Surrogate-model predictions

At the estimated HSE06 level, an O vacancy next to Li incorporated on the Al sublattice in sapphire (Al2O3) (remark: shallow levels aren't counted) shows a transition level above valence band (+2/+1) of 0.57 eV.
At the ML-HSE06 level, an interstitial Co atom next to vanadium incorporated on the Si sublattice in 4H-SiC (remark: shallow levels aren't counted) shows a transition level above valence band (+1/0) of 1.44 eV.
At the surrogate HSE06 level, an interstitial vanadium atom next to S incorporated on the O sublattice in low quartz (SiO2) (remark: shallow levels aren't counted) shows a transition level above valence band (+1/0) of 5.36 eV.
At the surrogate HSE06 level, Ta incorporated on the Ga sublattice next to Ca incorporated on the Ga sublattice in monoclinic Ga2O3 (remark: shallow levels aren't counted) shows a transition level above valence band (+2/+1) of 0.21 eV.
According to estimated HSE06, Ge incorporated on the Al sublattice next to Fe incorporated on the Al sublattice in wurtzite AlN (space group P6_3mc) (remark: shallow levels aren't counted) has a transition level above valence band (0/-2) of 5.11 eV.
At the ML-HSE06 level, an interstitial Li atom next to an O vacancy in B4 ZnO (remark: shallow levels aren't counted) shows a transition level above valence band (+3/+1) of 1.14 eV.
At the ML-estimated HSE06 level, F incorporated on the P sublattice next to Be incorporated on the Ga sublattice in zinc-blende GaP (space group F-43m) (remark: shallow levels aren't counted) shows a transition level above valence band (0/-1) of 1.46 eV.
According to surrogate HSE06, an In vacancy next to Sr incorporated on the In sublattice in monoclinic InGaZnO4 (space group P2/m) (ordered arrangement of the alloy atoms) (remark: shallow levels aren't counted) has a transition level above valence band (+1/0) of 0.52 eV.
According to estimated HSE06, O incorporated on the S sublattice next to Ga incorporated on the Mo sublattice in 2H-MoS2 (space group P6_3/mmc) (remark: shallow levels aren't counted) has a transition level above valence band (-1/-2) of 0.58 eV.
According to ML-HSE06, Li incorporated on the Zr sublattice next to I incorporated on the O sublattice in monoclinic ZrO2 (space group P2_1/c) (remark: shallow levels aren't counted) has a transition level above valence band (0/-2) of 2.01 eV.
According to ML-predicted HSE06, Mo on Hf's site next to interstitial Mn in HfO2 (space group Pca21) (remark: shallow levels aren't counted) has a transition level above valence band (+2/+1) of 2.95 eV.
At the surrogate HSE06 level, a substitutional Zn dopant next to a substitutional Sr dopant in c-Si (remark: shallow levels aren't counted) shows a transition level above valence band (0/-1) of 0.85 eV.